# Values estimated by a neural network for real and hypothetical materials (not simulated directly)

Zn2P2O7 in C2/c, at 300 K by ML-DFT-r2SCAN → isotope-pure lattice thermal conductivity (LTC) 2.89 W/m·K
NaAu(N3)4 in C2/c by ML-DFT-r2SCAN → effective mass of holes 6.5 m_e
P4/nmm LaSF(001) on R-3m KYS₂(0001) by ML-r²SCAN+rVV10 with HSE06 band edges → valence-band offset (LaSF minus KYS₂) -2.36 eV
NaIr2GaAs in P4/nmm by ML-DFT-r2SCAN → intraband plasma energy at the r2SCAN level 4.09 eV
As(111) slab in Ia-3 by ML-DFT-r2SCAN → γ_surf 0.21 J m-2
amorphous Mg₂₈Ge₃₀As₄₂ (at.%) by ML-DFT-r2SCAN (remark: a learned potential made the glass) → static dielectric constant 16.7
Ca₅SeS₄ in C2/m, vacancy on the Se sublattice by ML-r²SCAN with HSE06 band edges (remark: further charges may be stable) → trap level E_t − E_v (0/+) 2.64 eV
Fm-3m SrF₂(110) on I-42d CuBSe₂(101), lattice match 2 by ML-r²SCAN+rVV10 with HSE06 band edges → valence-band offset (SrF₂ minus CuBSe₂) -4.65 eV
CoNi on top of a-HfO₂, with 4.5 interfacial O atoms per nm² by ML-DFT-r2SCAN (remark: a learned potential made the glass) → work per unit area to separate the interface without relaxation 2.61 J m-2
P2₁/m ZrSe₃(001) on I-42d CuBS₂(110) by ML-r²SCAN+rVV10 with HSE06 band edges → valence-band offset (ZrSe₃ minus CuBS₂) 0.17 eV
amorphous B54Ge46 oxide by ML-r²SCAN+rVV10 (remark: a learned potential made the glass) → density 2.80 g/cm^3
AlZnB in P-3m1 by ML-DFT-r2SCAN → enthalpy of formation 0.00 eV atom⁻¹